Output of a DFT surrogate (not simulated directly).

crystal  space group  functional  remark  top zone-centre optical mode [1/cm]
NaSmSe₂  No. 19  ML-DFT-r2SCAN  without LO-TO splitting  203
Pd₂Hg₂Ag₃Ga₂O₉  No. 12  ML-DFT-r2SCAN  without LO-TO splitting  654
WLa₆O₁₂  No. 148  ML-DFT-r2SCAN  without LO-TO splitting  744
Ag₂Sc₂TeP₃O₁₃  No. 2  ML-DFT-r2SCAN  without LO-TO splitting  1143
Ga₃In₂N₅  No. 5  ML-DFT-r2SCAN  without LO-TO splitting  673
Mg4Zn2CdAs4P  P42mc  ML-r2SCAN+rVV10  without LO-TO splitting  331
scandium monogermanide  No. 221  ML-DFT-r2SCAN  without LO-TO splitting  187
Al₃LuTe₆  No. 163  ML-r2SCAN+rVV10  without LO-TO splitting  384
KH₄Sn₂PO₆  No. 4  ML-DFT-r2SCAN  without LO-TO splitting  3346
cadmium indate  No. 111  ML-r2SCAN+rVV10  without LO-TO splitting  592
BiMgLi₇  No. 156  ML-DFT-r2SCAN  without LO-TO splitting  393
TiCaTe₃  No. 148  ML-PBEsol+U  without LO-TO splitting  239
ZnMgSe₂  No. 156  ML-DFT-r2SCAN  without LO-TO splitting  299
InMn₂CuSe₄  No. 121  ML-DFT-r2SCAN  without LO-TO splitting  223
Pt₃Pd₂Y₃Ba₈  No. 25  ML-DFT-r2SCAN  without LO-TO splitting  160
Al₃B₄Mo₆C₂  No. 115  ML-DFT-r2SCAN  without LO-TO splitting  799
SrBaSb₂O₇  No. 71  ML-DFT-r2SCAN  without LO-TO splitting  780
ScF3  P6222  ML-DFT-r2SCAN  without LO-TO splitting  593
Ti₄Li₂O₉  No. 12  ML-DFT-r2SCAN  without LO-TO splitting  925
SnAl₄Cd₂GeAs₈  No. 111  ML-r2SCAN+rVV10  without LO-TO splitting  363
PtBa₅Se₄  No. 139  ML-r2SCAN+rVV10  without LO-TO splitting  144
Zr₃As₂  No. 62  ML-DFT-r2SCAN  without LO-TO splitting  263
MgCoCr4O8  F-43m  ML-r2SCAN+U+rVV10  without LO-TO splitting  684
IU₂S₄  No. 8  ML-DFT-r2SCAN  without LO-TO splitting  324